Task: estimate the ML-HSE06 + SOC result for the CdS/In$_{0.875}$Al$_{0.125}$As$_{0.5625}$P$_{0.4375}$ interface, coherently strained to (001)-oriented InP (remark: this method failed a lab check).
Answer: conduction band offset ΔE$_c$ (positive if lower in CdS) 0.13 eV

Q: What does ML-HSE06 + SOC give for the Hg$_x$Mg$_{1-x}$Te (x = 0.0625)/InSb interface, coherently strained to (110)-oriented CdS$_{0.1875}$Te$_{0.8125}$ (remark: this method failed a lab check)?
A: The conduction band offset ΔE$_c$ (positive if lower in Hg$_{0.0625}$Mg$_{0.9375}$Te) is -1.11 eV.

Q: What does ML-HSE06 + SOC give for the In$_x$Ga$_{1-x}$As (x = 0.5)/In$_{0.25}$Al$_{0.75}$As$_{0.8125}$Sb$_{0.1875}$ interface, coherently strained to (001)-oriented In$_{0.75}$Al$_{0.25}$As (remark: this method failed a lab check)?
A: The conduction band offset ΔE$_c$ (positive if lower in In$_{0.5}$Ga$_{0.5}$As) is 0.87 eV.

Task: estimate the ML-HSE06 + SOC result for the In$_x$Ga$_{1-x}$Sb (x = 0.125)/MgSe$_{1-x}$Te$_x$ (x = 0.6875) interface, coherently strained to (001)-oriented CdTe (remark: this method failed a lab check).
Answer: conduction band offset ΔE$_c$ (positive if lower in In$_{0.125}$Ga$_{0.875}$Sb) 1.02 eV

Task: estimate the ML-HSE06 + SOC result for In0.3125Ga0.6875As0.25Sb0.75/In0.125Al0.875Sb on InAs(001) (remark: this method failed a lab check).
Answer: conduction band offset ΔE$_c$ (positive if lower in In$_{0.3125}$Ga$_{0.6875}$As$_{0.25}$Sb$_{0.75}$) 0.75 eV

Q: What does ML-HSE06 + SOC give for Al0.125Ga0.875Sb/In0.5Al0.1875Ga0.3125As0.8125Sb0.1875 on InP(001) (remark: this method failed a lab check)?
A: The conduction band offset ΔE$_c$ (positive if lower in Al$_{0.125}$Ga$_{0.875}$Sb) is -0.68 eV.

Task: estimate the ML-HSE06 + SOC result for GaAs0.125P0.875/In0.3125Ga0.6875As0.125P0.875 on GaSb(001) (remark: this method failed a lab check).
Answer: conduction band offset ΔE$_c$ (positive if lower in GaAs$_{0.125}$P$_{0.875}$) 0.14 eV

Q: What does ML-HSE06 + SOC give for the InAs/In$_x$Al$_{1-x}$As (x = 0.3125) interface, coherently strained to (110)-oriented GaSb (remark: this method failed a lab check)?
A: The conduction band offset ΔE$_c$ (positive if lower in InAs) is 0.62 eV.

Task: estimate the ML-HSE06 + SOC result for the GaSb/Al$_{0.4375}$Ga$_{0.5625}$As$_{0.5}$Sb$_{0.5}$ interface, coherently strained to (001)-oriented In$_{0.625}$Al$_{0.375}$As (remark: this method failed a lab check).
Answer: conduction band offset ΔE$_c$ (positive if lower in GaSb) -0.04 eV

Task: estimate the ML-HSE06 + SOC result for the In$_x$Ga$_{1-x}$As (x = 0.8125)/In$_x$Ga$_{1-x}$As (x = 0.9375) interface, coherently strained to (001)-oriented In$_{0.5}$Al$_{0.5}$As$_{0.75}$Sb$_{0.25}$ (remark: this method failed a lab check).
Answer: conduction band offset ΔE$_c$ (positive if lower in In$_{0.8125}$Ga$_{0.1875}$As) -0.03 eV

Q: What does ML-HSE06 + SOC give for the Zn$_x$Cd$_{1-x}$Se (x = 0.5)/Al$_{0.9375}$Ga$_{0.0625}$As$_{0.375}$Sb$_{0.625}$ interface, coherently strained to (001)-oriented Zn$_{0.375}$Cd$_{0.625}$Se (remark: this method failed a lab check)?
A: The conduction band offset ΔE$_c$ (positive if lower in Zn$_{0.5}$Cd$_{0.5}$Se) is 0.84 eV.

Q: What does ML-HSE06 + SOC give for the Al$_x$Ga$_{1-x}$As (x = 0.125)/Al$_{0.625}$Ga$_{0.375}$As$_{0.125}$Sb$_{0.875}$ interface, coherently strained to (001)-oriented AlAs (remark: this method failed a lab check)?
A: The conduction band offset ΔE$_c$ (positive if lower in Al$_{0.125}$Ga$_{0.875}$As) is 0.06 eV.

Task: estimate the ML-HSE06 + SOC result for the Zn$_x$Cd$_{1-x}$Se (x = 0.4375)/In$_x$Ga$_{1-x}$As (x = 0.5) interface, coherently strained to (001)-oriented InP (remark: this method failed a lab check).
Answer: conduction band offset ΔE$_c$ (positive if lower in Zn$_{0.4375}$Cd$_{0.5625}$Se) -0.20 eV

Q: What does ML-HSE06 + SOC give for the In$_{0.5}$Ga$_{0.5}$As$_{0.25}$P$_{0.75}$/In$_x$Ga$_{1-x}$As (x = 0.5625) interface, coherently strained to (001)-oriented InP (remark: this method failed a lab check)?
A: The conduction band offset ΔE$_c$ (positive if lower in In$_{0.5}$Ga$_{0.5}$As$_{0.25}$P$_{0.75}$) is -0.40 eV.

Task: estimate the ML-HSE06 + SOC result for the In$_{0.6875}$Ga$_{0.3125}$As$_{0.8125}$P$_{0.1875}$/In$_{0.4375}$Al$_{0.5625}$As$_{0.375}$Sb$_{0.625}$ interface, coherently strained to (001)-oriented In$_{0.2}$Ga$_{0.8}$As (remark: this method failed a lab check).
Answer: conduction band offset ΔE$_c$ (positive if lower in In$_{0.6875}$Ga$_{0.3125}$As$_{0.8125}$P$_{0.1875}$) 0.69 eV

Q: What does ML-HSE06 + SOC give for the AlN/In$_{0.1875}$Al$_{0.5}$Ga$_{0.3125}$N interface, coherently strained to (0001)-oriented GaN (remark: this method failed a lab check)?
A: The conduction band offset ΔE$_c$ (positive if lower in AlN) is -1.37 eV.

Q: What does ML-HSE06 + SOC give for the Zn$_x$Cd$_{1-x}$Se (x = 0.4375)/In$_{0.8125}$Al$_{0.1875}$As$_{0.875}$Sb$_{0.125}$ interface, coherently strained to (001)-oriented In$_{0.125}$Ga$_{0.875}$As (remark: this method failed a lab check)?
A: The conduction band offset ΔE$_c$ (positive if lower in Zn$_{0.4375}$Cd$_{0.5625}$Se) is -0.01 eV.

Q: What does ML-HSE06 + SOC give for the AlAs/Al$_x$Ga$_{1-x}$As (x = 0.25) interface, coherently strained to (001)-oriented InP (remark: this method failed a lab check)?
A: The conduction band offset ΔE$_c$ (positive if lower in AlAs) is -0.16 eV.

Q: What does ML-HSE06 + SOC give for the Si$_{1-x}$Ge$_x$ (x = 0.90625)/Al$_x$Ga$_{1-x}$As (x = 0.8125) interface, coherently strained to (110)-oriented GaAs (remark: this method failed a lab check)?
A: The conduction band offset ΔE$_c$ (positive if lower in Si$_{0.09375}$Ge$_{0.90625}$) is 0.13 eV.

Task: estimate the ML-HSE06 + SOC result for the In$_{0.1875}$Al$_{0.25}$Ga$_{0.5625}$As/Al$_x$Ga$_{1-x}$As (x = 0.4375) interface, coherently strained to (001)-oriented GaAs$_{0.9375}$Sb$_{0.0625}$ (remark: this method failed a lab check).
Answer: conduction band offset ΔE$_c$ (positive if lower in In$_{0.1875}$Al$_{0.25}$Ga$_{0.5625}$As) 0.30 eV

Q: What does ML-HSE06 + SOC give for Zn0.0625Mg0.9375S0.0625Se0.9375/GaP0.25Sb0.75 on GaAs(001) (remark: this method failed a lab check)?
A: The conduction band offset ΔE$_c$ (positive if lower in Zn$_{0.0625}$Mg$_{0.9375}$S$_{0.0625}$Se$_{0.9375}$) is -0.15 eV.

Task: estimate the ML-HSE06 + SOC result for In0.25Al0.75N/In0.0625Ga0.9375N on GaN(0001) (remark: this method failed a lab check).
Answer: conduction band offset ΔE$_c$ (positive if lower in In$_{0.25}$Al$_{0.75}$N) -0.25 eV

Q: What does ML-HSE06 + SOC give for the AlAs$_{1-x}$P$_x$ (x = 0.125)/Al$_{0.3125}$Ga$_{0.6875}$As$_{0.9375}$Sb$_{0.0625}$ interface, coherently strained to (001)-oriented In$_{0.25}$Ga$_{0.75}$P (remark: this method failed a lab check)?
A: The conduction band offset ΔE$_c$ (positive if lower in AlAs$_{0.875}$P$_{0.125}$) is 0.36 eV.

Q: What does ML-HSE06 + SOC give for Zn0.6875Mg0.3125Se0.8125Te0.1875/Ga0.5Al0.5As0.0625P0.9375 on In0.5Al0.5As(001) (remark: this method failed a lab check)?
A: The conduction band offset ΔE$_c$ (positive if lower in Zn$_{0.6875}$Mg$_{0.3125}$Se$_{0.8125}$Te$_{0.1875}$) is -0.27 eV.